Surrogate-model predictions

## monoclinic HfO2 (space group P21/c), nearest-neighbour configuration of La at a site normally held by Hf and interstitial Hf
ML-HSE06 results
binding energy associated with La_Hf(-1) + Hf_i(-1) → La_Hf–Hf_i(-2): 0.3 eV

## diamond, Nb(C) diffusing via V(C), q = 0
estimated r2SCAN results
kinetic barrier to long-range diffusion: 8.89 eV

## 4H-SiC, first-neighbour pair formed by C substituting for Si and Sb substituting for C
estimated HSE06 results
reaction energy gain for C_Si(0) + Sb_C(+2) → C_Si–Sb_C(+2): 1.88 eV

## diamond cubic Si, N_i-Na_i complex
surrogate HSE06 results
remark: shallow levels aren't counted
location of ε(+1/0) above the valence band edge: 0.26 eV

## zinc-blende CdTe, Zr on the Cd sublattice in the first coordination shell of an empty Te lattice site
estimated HSE06 results
remark: shallow levels aren't counted
+2/0 level relative to the VBM: 1.32 eV

## hafnon (HfSiO4), complex of an Al atom occupying a Hf site and a C_i interstitial
surrogate HSE06 results
remark: shallow levels aren't counted
ε(-1/-2) referenced to the valence band edge: 5.27 eV

## zinc-blende GaAs, La on Ga's site next to interstitial Ni
ML-predicted HSE06 results
remark: shallow levels aren't counted
energy of the +1/0 transition above the valence band top: 0.23 eV

## Ga2O3 (space group C2/m), Sb(i) [+1], β-phase
ML-predicted r2SCAN results
energy barrier for diffusion (excluding formation): 0.52 eV

## wurtzite GaN (space group P63mc), N interstitial beside Cd replacing a Ga atom
ML-HSE06 results
E_B (neutral): 2.36 eV

## InGaZnO4 (space group P2/m), substitutional Zn on the In site immediately neighbouring Mn substituting for In, an ordered alloy
surrogate HSE06 results
neutral-state association energy: 0.73 eV

## Si2N2O (space group Cmc21), interstitial Ge atom, q = +4, orthorhombic
ML-estimated r2SCAN results
migration barrier: 1.28 eV

## ZnTe (space group F-43m), Sb migration by the interstitial mechanism, zinc-blende, charge -1
ML-predicted r2SCAN results
rate-limiting migration barrier: 0.71 eV